ML estimates for real and hypothetical materials (not calculations)

formula	theory	remark	predicted optical band gap (Tauc) [eV]
a-MgAlTaON (23.6 at.% Mg, 20.8 at.% Al, 3.9 at.% Ta, 26.4 at.% O and 25.4 at.% N)	ML-r2SCAN with HSE06's shift	a learned potential made the glass; this method failed a lab check	3.65
a-Te-Ge-Ag (15 at.% Ge and 5 at.% Ag, balance Te)	ML-r2SCAN with HSE06's shift	a learned potential made the glass; this method failed a lab check	0.44
amorphous tantalum titanium oxide (Ta0.83Ti0.17O2.415)	ML-r2SCAN with HSE06's shift	a learned potential made the glass; this method failed a lab check	4.46
amorphous In14As6Te51Se29	ML-r2SCAN with HSE06's shift	a learned potential made the glass; this method failed a lab check	0.75
amorphous titanium barium oxide (Ba/(Ti+Ba) = 0.4)	ML-r2SCAN with HSE06's shift	a learned potential made the glass; this method failed a lab check	4.57
amorphous Te44S56	ML-r2SCAN with HSE06's shift	a learned potential made the glass; this method failed a lab check	0.90
amorphous Pb45La42Al13 oxide	ML-r2SCAN with HSE06's shift	a learned potential made the glass; this method failed a lab check	2.82
amorphous niobium silicon oxide (Nb0.81Si0.19O2.405)	ML-r2SCAN with HSE06's shift	a learned potential made the glass; this method failed a lab check	4.26
a-SiSrBaON (30.8 at.% Si, 5.5 at.% Sr, 2.7 at.% Ba, 43.3 at.% O and 17.7 at.% N)	ML-r2SCAN with HSE06's shift	a learned potential made the glass; this method failed a lab check	5.29
a-Te-Ge-Se-Si (18 at.% Ge, 17 at.% Se and 5 at.% Si, balance Te)	ML-r2SCAN with HSE06's shift	a learned potential made the glass; this method failed a lab check	0.76
amorphous tungsten yttrium oxide (W0.82Y0.18O2.73)	ML-r2SCAN with HSE06's shift	a learned potential made the glass; this method failed a lab check	4.18
amorphous boron silicon strontium yttrium oxide (Si/(B+Si+Sr+Y) = 0.33, Sr/(B+Si+Sr+Y) = 0.17, Y/(B+Si+Sr+Y) = 0.07)	ML-r2SCAN with HSE06's shift	a learned potential made the glass; this method failed a lab check	6.82